Estimated by a model fitted to DFT

We ran ML-predicted r2SCAN+rVV10 on cubic LiBr(100) with an orthorhombic NaMgF₃(010) overlayer and found that its work of separation (WoS) is 0.68 J m⁻².